Surrogate-model predictions

At the estimated r2SCAN+rVV10 level, ThN(100) on a FeCo(110) substrate shows a work per unit area to separate the interface into two free surfaces of 2.7 J/m^2.
According to estimated r2SCAN+rVV10, CoGe(100) on a CaPtF6(01-12) substrate (remark: this method failed a lab check: work of separation) has a work per unit area to separate the interface into two free surfaces of 0.79 J/m^2.
At the estimated r2SCAN+rVV10 level, Fm-3m Co2MnSi(111) on P-6m2 WN(10-10) shows a work per unit area to separate the interface into two free surfaces of 3.21 J/m^2.
According to estimated r2SCAN+rVV10, ThP(100) on a V(100) substrate has a work per unit area to separate the interface into two free surfaces of 3.35 J/m^2.
According to estimated r2SCAN+rVV10, Ta4AlC3(0001) on a MgB7(001) substrate (remark: this method failed a lab check: work of separation) has a work per unit area to separate the interface into two free surfaces of 3.92 J/m^2.
According to estimated r2SCAN+rVV10, the NiAl(110)/LiF(001) interface (remark: this method failed a lab check: a work of adhesion's change between two substrates) has a reversible work per unit area to separate the interface into two free surfaces of 0.37 J/m^2.
At the estimated r2SCAN+rVV10 level, YGe(001) on a ZrTe(10-10) substrate shows a work per unit area to separate the interface into two free surfaces of 0.95 J/m^2.
At the estimated r2SCAN+rVV10 level, the CuAu(101)/O-ended PtCoO2(0001) interface (remark: this method has passed no lab check, and failed one on pairs that react) shows a reversible work per unit area to separate the interface into two free surfaces of 2.64 J/m^2.
At the estimated r2SCAN+rVV10 level, P42/mnm RuO2(100) on P212121 BaSiO3(001) (remark: this method failed a lab check: work of separation) shows a work per unit area to separate the interface into two free surfaces of 1 J/m^2.
At the estimated r2SCAN+rVV10 level, Pm-3m Pd3Sn(111) on Cmcm Pd3Te2(021) shows a work per unit area to separate the interface into two free surfaces of 2.12 J/m^2.
At the estimated r2SCAN+rVV10 level, ZrH2(101) on a ZrGe(010) substrate shows a work per unit area to separate the interface into two free surfaces of 2.14 J/m^2.
At the estimated r2SCAN+rVV10 level, ThRh3(110) on a ferroelectric orthorhombic ZrO2(110) substrate (remark: this method failed a lab check: work of separation) shows a work per unit area to separate the interface into two free surfaces of 1.97 J/m^2.
According to estimated r2SCAN+rVV10, tetragonal YSi2(001) on a ThN(100) substrate has a work per unit area to separate the interface into two free surfaces of 1.96 J/m^2.
At the estimated r2SCAN+rVV10 level, MoC(10-10) on a Fe3O4(100) substrate shows a work per unit area to separate the interface into two free surfaces of 3.64 J/m^2.
According to estimated r2SCAN+rVV10, Ni3P(110) on a HfIr3(100) substrate has a work per unit area to separate the interface into two free surfaces of 4.16 J/m^2.
According to estimated r2SCAN+rVV10, Pbcm TlF(100) on P21/c Bi2O3(010) has a work per unit area to separate the interface into two free surfaces of 0.23 J/m^2.
At the estimated r2SCAN+rVV10 level, ZrMo2(111) on a SnS2(0001) substrate (remark: this method failed a lab check: work of separation) shows a work per unit area to separate the interface into two free surfaces of 3.64 J/m^2.
At the estimated r2SCAN+rVV10 level, CrB(010) on a FeSe2(010) substrate (remark: this method failed a lab check: work of separation) shows a work per unit area to separate the interface into two free surfaces of 2.39 J/m^2.
At the estimated r2SCAN+rVV10 level, Mn5Ge3(10-10) on a Ru(0001) substrate shows a work per unit area to separate the interface into two free surfaces of 3.76 J/m^2.
According to estimated r2SCAN+rVV10, Pnma TiB(101) on Fm-3m Ca(110) has a work per unit area to separate the interface into two free surfaces of 2.26 J/m^2.
At the estimated r2SCAN+rVV10 level, TaN(10-10) [P-62m] on a LiI(100) substrate (remark: this method failed a lab check: work of separation) shows a work per unit area to separate the interface into two free surfaces of 1.21 J/m^2.
At the estimated r2SCAN+rVV10 level, MgB2(0001) on a Hf2Ge(112) substrate shows a work per unit area to separate the interface into two free surfaces of 5.03 J/m^2.
At the estimated r2SCAN+rVV10 level, Fm-3m La(111) on P4/nmm ZrSiSe(001) shows a work per unit area to separate the interface into two free surfaces of 1.72 J/m^2.
At the estimated r2SCAN+rVV10 level, Mg3Nb6O11(0001) on an Al5C3N(0001) substrate shows a work per unit area to separate the interface into two free surfaces of 1.28 J/m^2.